Neural-network predictions for possibly hypothetical materials (not calculations)

- IrMoTe4 (Cm), iridium vacancy migration, path: the easiest: ML-r²SCAN on a learned potential's paths migration barrier 2.37 eV
- Ca8BiIn15O32 (R-3m), O migration by the vacancy mechanism, charge: -2, path: the easiest: ML-r²SCAN on a learned potential's paths migration barrier 1.04 eV
- InP (F-43m), P_i migration, path: the easiest: ML-r²SCAN+rVV10 on a learned potential's paths migration barrier 0.74 eV
- ZrO2 (Pnma), oxygen vacancy migration, ion charge: -2, path: the easiest: ML-r²SCAN on a learned potential's paths migration barrier 0.57 eV
- YN (Fm-3m), N migration by the vacancy mechanism, charge: -3, path: the easiest: ML-HSE06 on a learned potential's paths migration barrier 2.51 eV
- Rb4Sc3Sb3Se8 (P-3m1), Sc_i migration, ion charge: 1, path: the easiest: ML-HSE06 on a learned potential's paths migration barrier 1.28 eV
- ordered CoSb0.25As0.75 (P-43m), Co_i migration, ion charge: 3, path: the easiest: ML-HSE06 on a learned potential's paths migration barrier 0.87 eV
- Tb5O4(SeO3)2Cl3 (C2/m), Cl_i migration, ion charge: -1, path: the easiest: ML-r²SCAN on a learned potential's paths migration barrier 0.67 eV
- Sc2NiZnC (P4/mmm), carbon vacancy migration, path: the easiest: ML-r²SCAN on a learned potential's paths migration barrier 2.60 eV
- AgInO2 (R-3m), Ag_i migration, path: the easiest: ML-r²SCAN on a learned potential's paths migration barrier 0.01 eV
- Mg4Nb2O9 (P-3c1), magnesium vacancy migration, ion charge: 2, path: the easiest: ML-HSE06 on a learned potential's paths migration barrier 1.13 eV
- ordered Si0.5Ge0.5S2 (P-31m), Ge_i migration, path: the easiest: ML-HSE06 on a learned potential's paths migration barrier 0.93 eV
- SGe3 (P-4m2), germanium vacancy migration, path: the easiest: ML-r²SCAN on a learned potential's paths migration barrier 0.38 eV
- Sr4Zr3TiO12 (I4mm), Sr_i migration, ion charge: 2, path: the easiest: ML-r²SCAN on a learned potential's paths migration barrier 0.65 eV
- Be3Si3HgAs3P4 (Cm), P migration by the interstitial mechanism, path: the easiest: ML-r²SCAN+rVV10 on a learned potential's paths migration barrier 0.62 eV
- Zn2In4SnGeP8 (P21), tin vacancy migration, ion charge: 1, path: the easiest: ML-r²SCAN on a learned potential's paths migration barrier 1.89 eV
- P2N (I41/amd), nitrogen vacancy migration, path: the easiest: ML-r²SCAN on a learned potential's paths migration barrier 1.68 eV
- LaB2 (P6/mmm), B_i migration, path: the easiest: ML-r²SCAN on a learned potential's paths migration barrier 0.68 eV
- CaCdSe2 (P63/mmc), Se migration by the interstitial mechanism, charge: 2, path: the easiest: ML-HSE06 on a learned potential's paths migration barrier 0.30 eV
- Zr5CdBi3 (P4mm), Cd migration by the interstitial mechanism, path: the easiest: ML-r²SCAN on a learned potential's paths migration barrier 0.30 eV
- Nb3S4 (Pm-3m), S_i migration, path: the easiest: ML-r²SCAN+rVV10 on a learned potential's paths migration barrier 0.49 eV
- NaBiTe2O8 (C2/m), Na_i migration, ion charge: 1, path: the easiest: ML-r²SCAN on a learned potential's paths migration barrier 0.64 eV
- Pu5Ge2Te2 (Cmce), plutonium vacancy migration, path: the easiest: ML-r²SCAN on a learned potential's paths migration barrier 1.23 eV
- PdCu3 (Pm-3m), Cu_i migration, path: the easiest: ML-r²SCAN on a learned potential's paths migration barrier 0.16 eV
- Ca2TaN3 (Cmce), nitrogen vacancy migration, ion charge: -3, path: the easiest: ML-r²SCAN on a learned potential's paths migration barrier 1.52 eV
- NaC3 (P-3m1), C_i migration, path: the easiest: ML-r²SCAN on a learned potential's paths migration barrier 0.67 eV
- H3AsO4 (C2/c), H migration by the vacancy mechanism, charge: 1, path: the easiest: ML-r²SCAN on a learned potential's paths migration barrier 0.62 eV
- TbCuB5O10 (Ibam), oxygen vacancy migration, ion charge: -2, path: the easiest: ML-r²SCAN on a learned potential's paths migration barrier 0.89 eV
- CdV2O6 (P63), Cd migration by the vacancy mechanism, charge: 2, path: the easiest: ML-r²SCAN on a learned potential's paths migration barrier 1.12 eV
- SrWO4 (P21/c), Sr migration by the vacancy mechanism, charge: 2, path: the easiest: ML-HSE06 on a learned potential's paths migration barrier 1.38 eV
- MgRu6As4 (P-6m2), Ru_i migration, path: the easiest: ML-r²SCAN on a learned potential's paths migration barrier 0.98 eV
- CdSnBi8O16 (C2/c), Cd_i migration, ion charge: 2, path: the easiest: ML-HSE06 on a learned potential's paths migration barrier 0.68 eV